# Approximate values from a learned model for real and hypothetical materials

monolayer MoSe2 on Pb(100); ML-r²SCAN+rVV10 with HSE06 band edges (remark: this method failed a lab check); Schottky barrier height for electrons 0.52 eV
monolayer WSe2/TiC(100); ML-r²SCAN+rVV10 with HSE06 band edges (remark: this method failed a lab check); Schottky barrier height for electrons 0.99 eV
monoclinic Ag2 S8 Se2 U1 (P21/c); ML-r2SCAN; hole effective mass 3.5 m_0
trigonal Mn1 Na2 Se4 Ti1 (P-31m); ML-r2SCAN; predicted E_gap 0.08 eV
BaRh6B4 (P6/mmm); ML-r²SCAN, quasi-harmonic to first order; r²SCAN orientation-averaged coefficient of linear thermal expansion at 300 K 8.1 ppm/K
Ca4Ag2Ga (P42/m); ML-r2SCAN; bulk elastic modulus 35.0 GPa
triclinic Ge3 S4 Sr6 Te8 (P-1), Ge-on-Sr antisite (Ge_Sr); ML-HSE06 (remark: further charges may be stable); (+1/0) donor level above the valence band 0.13 eV
monolayer Bi2Se3 on NiSi2(111); ML-r²SCAN+rVV10; unrelaxed work of adhesion 0.48 J/m^2